monoclinic Sr2PdZn2 (space group C2/m) by ML-r2SCAN meta-GGA => width of the photon-energy range with hyperbolic dispersion 0.000 eV
tetragonal BaNiCuGaSn (space group P4/nmm) by ML-r2SCAN meta-GGA => width of the photon-energy range with hyperbolic dispersion 0.000 eV
monoclinic Zr2NiIr (space group C2/m) by ML-r2SCAN meta-GGA => width of the photon-energy range with hyperbolic dispersion 0.000 eV
tetragonal CaYMgBa (space group P4mm) by ML-r2SCAN meta-GGA => width of the photon-energy range with hyperbolic dispersion 0.000 eV
hexagonal Y3Ni2PdAl3 (space group P-62m) by ML-r2SCAN meta-GGA => width of the photon-energy range with hyperbolic dispersion 0.000 eV
tetragonal SrFe4Co8 (space group I4/mmm) by ML-r2SCAN meta-GGA => width of the photon-energy range with hyperbolic dispersion 0.000 eV
monoclinic F2Sc3Si4 (space group P2_1/c) by ML-r2SCAN meta-GGA => width of the photon-energy range with hyperbolic dispersion 0.005 eV
orthorhombic Ca4Ge3Sb (space group Pmm2) by ML-r2SCAN meta-GGA => width of the photon-energy range with hyperbolic dispersion 0.093 eV
hexagonal YAu2 (space group P6/mmm) by ML-r2SCAN meta-GGA => width of the photon-energy range with hyperbolic dispersion 0.000 eV
trigonal Al3In4Ga8Si3Pt2 (space group P3m1) by ML-r2SCAN meta-GGA => width of the photon-energy range with hyperbolic dispersion 0.000 eV
tetragonal Sr4Ru3Pt10 (space group I4/mmm) by ML-r2SCAN meta-GGA => width of the photon-energy range with hyperbolic dispersion 0.000 eV
hexagonal Ti4AuGeC2 (space group P-6m2) by ML-r2SCAN meta-GGA => width of the photon-energy range with hyperbolic dispersion 0.000 eV